Sb(0001) on BeO(11−20) (wurtzite structure) by ML-r²SCAN+rVV10 (remark: this method failed a lab check) -> work of separation 0.24 J/m²
SrVO3 (110)–Re (0001) interface by ML-r²SCAN+rVV10 (remark: this method failed a lab check) -> work of separation 1.76 J/m²
YVO4 (110)–K (110) interface by ML-r²SCAN+rVV10 (remark: this method failed a lab check) -> work of separation 0.72 J/m²
Co(0001) on Sb2O3(100) (valentinite structure) by ML-r²SCAN+rVV10 (remark: this method failed a lab check) -> work of separation 0.68 J/m²
WC-terminated W2C (110)–Re (0001) interface by ML-r²SCAN+rVV10 (remark: this method failed a lab check) -> work of separation 5.07 J/m²
IrO2 (100)–TiN (001) interface by ML-r²SCAN+rVV10 (remark: this method failed a lab check) -> work of separation 3.15 J/m²
ZnGa2O4 (001)–Sb (0001) interface by ML-r²SCAN+rVV10 (remark: this method failed a lab check) -> work of separation 0.48 J/m²
CuZn(110) on Si2N2O(010) (sinoite structure) by ML-r²SCAN+rVV10 (remark: this method failed a lab check) -> work of separation 1.70 J/m²
Li(110) on MgAl2O4(001) (spinel structure) by ML-r²SCAN+rVV10 (remark: this method failed a lab check) -> work of separation 0.74 J/m²
Rh(111) on CaTiO3(100) (orthorhombic perovskite structure) by ML-r²SCAN+rVV10 (remark: this method failed a lab check) -> work of separation 1.24 J/m²
Ru(0001) on B-ended NbB2(0001) (aluminium diboride structure) by ML-r²SCAN+rVV10 (remark: this method failed a lab check) -> work of separation 4.94 J/m²
MoB2 (10−14)–Bi (0001) interface by ML-r²SCAN+rVV10 (remark: this method failed a lab check) -> work of separation 1.16 J/m²
Re(0001) on SrF2(110) (fluorite structure) by ML-r²SCAN+rVV10 (remark: this method failed a lab check) -> work of separation 0.52 J/m²
RuO2 (110)–Sb (0001) interface by ML-r²SCAN+rVV10 (remark: this method failed a lab check) -> work of separation 1.21 J/m²
Rh(111) on RuB2(210) (ruthenium diboride structure) by ML-r²SCAN+rVV10 (remark: this method failed a lab check) -> work of separation 4.17 J/m²
TaB (111)–Au (111) interface by ML-r²SCAN+rVV10 (remark: this method failed a lab check) -> work of separation 3.01 J/m²